compound & theory & remark & work of separation [J/m²] \\
\hline
NiAl(110)/CoSi(110) (FeSi structure) & ML-r2SCAN+rVV10 & this method failed a lab check & 2.94 \\
Pb(001)/LaAlO$_3$(10−14) (rhombohedral perovskite structure) & ML-r2SCAN+rVV10 & this method failed a lab check & 0.49 \\
Ni(001)/SiC(11−20) (4H structure) & ML-r2SCAN+rVV10 & this method failed a lab check & 3.63 \\
Mo(110)/TiAl-terminated Ti$_3$AlC(111) (antiperovskite structure) & ML-r2SCAN+rVV10 & this method failed a lab check & 5.28 \\
Pb(111) on TaN-ended TaN(11−21) (ε-TaN structure) & ML-r2SCAN+rVV10 & this method failed a lab check & 1.49 \\
Ce(001)/PtCoO$_2$(11−20) (delafossite structure) & ML-r2SCAN+rVV10 & this method failed a lab check & 4.53 \\
Re(0001)/VN(110) (rock salt structure) & ML-r2SCAN+rVV10 & this method failed a lab check & 4.35 \\
Rh(111)/B-terminated AlB$_2$(10−14) (aluminium diboride structure) & ML-r2SCAN+rVV10 & this method failed a lab check & 4.24 \\
Ni(001)/Mg-terminated MgB$_2$(0001) (aluminium diboride structure) & ML-r2SCAN+rVV10 & this method failed a lab check & 3.73 \\
Cd(0001)/GeO$_2$(100) (rutile structure) & ML-r2SCAN+rVV10 & this method failed a lab check & 0.50 \\
V(110) on Nb-ended Nb2AlC(0001) (211 MAX structure) & ML-r2SCAN+rVV10 & this method failed a lab check & 5.08 \\
Sc(0001)/ReO$_3$(110) (rhenium trioxide structure) & ML-r2SCAN+rVV10 & this method failed a lab check & 5.35 \\
Cu(111)/Re-terminated ReB$_2$(0001) (rhenium diboride structure) & ML-r2SCAN+rVV10 & this method failed a lab check & 4.06 \\
Tl(0001)/VC(001) (rock salt structure) & ML-r2SCAN+rVV10 & this method failed a lab check & 1.04 \\
Sr(111)/BaF$_2$(111) (fluorite structure) & ML-r2SCAN+rVV10 & this method failed a lab check & 0.44 \\
Cu(111)/YVO$_4$(100) (zircon structure) & ML-r2SCAN+rVV10 & this method failed a lab check & 0.71 \\
Tl(0001) on VN(110) (rock salt structure) & ML-r2SCAN+rVV10 & this method failed a lab check & 1.46 \\
In(101) on NaTaO3(010) (orthorhombic perovskite structure) & ML-r2SCAN+rVV10 & this method failed a lab check & 0.46 \\
Mo(110)/Ti-terminated PbTiO$_3$(100) (tetragonal perovskite structure) & ML-r2SCAN+rVV10 & this method failed a lab check & 2.24 \\
In(101) on Pt2Si(100) (ThH2 structure) & ML-r2SCAN+rVV10 & this method failed a lab check & 2.18 \\
Sn(100)/Hf-terminated SrHfO$_3$(101) (orthorhombic perovskite structure) & ML-r2SCAN+rVV10 & this method failed a lab check & 0.74 \\
NiAl(110)/Sr-terminated SrZrO$_3$(101) (orthorhombic perovskite structure) & ML-r2SCAN+rVV10 & this method failed a lab check & 1.32 \\
Pt(001)/WO$_3$(001) (monoclinic tungsten trioxide structure) & ML-r2SCAN+rVV10 & this method failed a lab check & 0.66 \\
Pt(001)/Sc-terminated ScB$_2$(0001) (aluminium diboride structure) & ML-r2SCAN+rVV10 & this method failed a lab check & 5.74 \\